Estimates, from a fitted model

# ML-estimated atomic volume [Å³]; ML-estimated compression modulus [GPa]
Na2Ga2Sb3 [P21/c] = 27.6 29.1
H5IO4 = 10.27 19.4
La3Eu2Er3O11 = 15.39 125
La2Co2S5 = 19.92 76
YCl3O9 = 14.68 29.7
Ca2BIN2 = 20.6 52
Mn2CoS4N4 = 16.64 54
NaCaNi2B2O6F = 10.60 108
Rb2CuF4 = 17.23 35.2
BaNa3ZnIrS9 = 23.1 36.0
praseodymium magnesium germanide (PrMgGe) = 24.1 62
Na3GdSi2O7 = 13.40 77
RhH3OF4 = 9.70 30.7
Sr2CdRh2 intermetallic = 24.3 61
V8H5F2INd3O = 13.59 100
molybdenum iron boride (MoFeB) [P-62m] = 10.39 290